Estimated by a model fitted to DFT

Crystal, Theory, Remark, Work of separation [J/m²]
Fm-3m Ag(100) on Im-3 CoSb3(110), ML-r²SCAN+rVV10, this method failed a lab check: work of separation, 1.6